Estimates, from a fitted model

For each compound: ML-estimated indentation hardness [GPa]; ML-estimated thermal conductivity [W/(m K)]; ML-estimated volume per atom [Å³ per atom]; ML-estimated bulk modulus B [GPa]; ML-estimated T_m [K]
PrBi$_{0.91}$Sb$_{0.09}$, 2.21 7.5 33.7 56 2023
Mn$_5$Zn$_2$Si, 6.9 9 13.53 100 1390
B6N, 36.8 66 7.05 220 2208
Ti4.976Al0.088Ni0.1Pd2.836, 5.8 9 15.96 150 1528
Ag$_{0.61}$Sc$_{0.39}$C, 5.2 10 14.21 90 1378
Ni0.36Co0.04Mn0.4Cr0.2 (Fm-3m), 2.25 18 12.47 120 1483
Hg$_{0.1}$Mg$_{0.9}$, 1.42 45 22.6 38 811
Tb$_2$IrPd$_5$Ge, 4.90 11 17.22 140 1649
Mg0.3Zn0.7, 4.22 49 16.46 62 842
YbNb$_2$, 2.33 15 21.2 110 1627
SnBRh$_3$, 5.2 13 13.57 210 1579
Zr$_5$Si$_7$Pd$_9$, 8.2 9 15.48 170 1924
InZn$_2$, 1.39 90 18.39 63 575
FeLiNiCo, 2.46 46 11.50 120 1254
HgGe$_2$Au$_2$ (Cmcm), 2.11 30 20.0 90 698
Ge$_{0.1}$P$_{1.9}$Ru, 13.2 15 14.59 180 1618
ZnTlH$_{15}$C$_5$, 1.29 1.5 10.39 11 365
Hf2Nb9BS16, 6.2 2.1 18.20 120 1854
FeCuPtW, 5.0 17 13.45 240 1614
FeCoNiRu, 1.79 55 12.09 190 1519
KV3O8, 4.30 2.2 13.60 53 1072
Nb5B6, 23.7 90 10.82 270 3238
HfVNbTaC$_4$, 28.5 18 11.01 280 3168
La$_3$Li$_{0.03}$Cu$_{0.97}$SnS$_7$, 3.91 0.9 23.3 59 1535
Na9S6Tb (I4/mcm), 1.17 2.0 23.0 34 1322
CoAsH, 4.96 13 10.78 100 948
TmB4Fe, 19.7 21 9.37 210 2354
Cu$_{1.72}$Tl$_{0.2}$Zn$_{0.98}$Ge$_{0.18}$Si$_{0.85}$Se$_4$ (Pmn2$_1$), 2.87 1.2 21.8 67 1190
Pt(TeO$_4$)$_2$ (C2/m), 8.2 12 12.23 100 1232
F$_{1.13}$Pt$_{0.87}$, 3.44 14 14.29 80 894
CrIrLaMnNi, 4.62 2.3 17.03 120 1389
Mn$_2$Ni$_{17}$, 1.86 80 11.19 180 1689